Q: What does ML-r2SCAN+rVV10 give for LaPu5Po6 in C2/m?
A: The lowest plasmon energy ħω_pl is 13.8 eV.

Q: What does ML-r²SCAN give for Mg6In2ON in #225?
A: The lowest plasmon energy ħω_pl is 10.9 eV.

Task: estimate the ML-r²SCAN result for CaAuSb in #216.
Answer: lowest plasmon energy ħω_pl 12.0 eV

Task: estimate the ML-r²SCAN result for Al4Co2CuSiNi15 in #123.
Answer: lowest plasmon energy ħω_pl 16.5 eV

Task: estimate the ML-r²SCAN result for Re3CoOs in #51.
Answer: lowest plasmon energy ħω_pl 15.1 eV

Q: What does ML-r²SCAN give for ScAu2Ge in #63?
A: The lowest plasmon energy ħω_pl is 13.0 eV.

Q: What does ML-r²SCAN give for Ga7Ag in #225?
A: The lowest plasmon energy ħω_pl is 13.4 eV.

Task: estimate the ML-r2SCAN+rVV10 result for Ba3Ca2VTe9IrPt2 in #63.
Answer: lowest plasmon energy ħω_pl 13.7 eV

Q: What does ML-r²SCAN give for Ta5Nb30Sb2W in Cmmm?
A: The lowest plasmon energy ħω_pl is 17.7 eV.

Q: What does ML-r²SCAN give for BaNiLaGe2 in #119?
A: The lowest plasmon energy ħω_pl is 12.0 eV.

Q: What does ML-r²SCAN give for SrPd2SnP in P4/nmm?
A: The lowest plasmon energy ħω_pl is 13.4 eV.

Q: What does ML-r²SCAN give for Pd2In2Zr in #164?
A: The lowest plasmon energy ħω_pl is 12.3 eV.

Task: estimate the ML-r²SCAN result for Ba3Sc2Ga4 in #12.
Answer: lowest plasmon energy ħω_pl 10.6 eV

Q: What does ML-r²SCAN give for CrAuIn in #129?
A: The lowest plasmon energy ħω_pl is 11.7 eV.

Task: estimate the ML-r²SCAN result for Y3Pd3Pt2 in Cmcm.
Answer: lowest plasmon energy ħω_pl 11.0 eV

Q: What does ML-r²SCAN give for Ba2Y6CdCu6Ge in #65?
A: The lowest plasmon energy ħω_pl is 11.3 eV.

Task: estimate the ML-r²SCAN result for Y2Hf2Ir3 in #166.
Answer: lowest plasmon energy ħω_pl 13.3 eV

Q: What does ML-r²SCAN give for Sc5Ag4In in #123?
A: The lowest plasmon energy ħω_pl is 11.5 eV.

Task: estimate the ML-r²SCAN result for Ir4GaAl5 in #2.
Answer: lowest plasmon energy ħω_pl 21.4 eV

Q: What does ML-r²SCAN give for RuCuAl2 in #123?
A: The lowest plasmon energy ħω_pl is 20.0 eV.

Task: estimate the ML-r²SCAN result for Sc2Pt2Al3 in Cmcm.
Answer: lowest plasmon energy ħω_pl 15.9 eV

Q: What does ML-r²SCAN give for Ni21SnGe20 in Pm-3m?
A: The lowest plasmon energy ħω_pl is 18.7 eV.

Q: What does ML-r²SCAN give for Sr2ZnGe3 in P-62m?
A: The lowest plasmon energy ħω_pl is 12.8 eV.

Q: What does ML-r²SCAN give for NbNi3Ga2 in #164?
A: The lowest plasmon energy ħω_pl is 16.9 eV.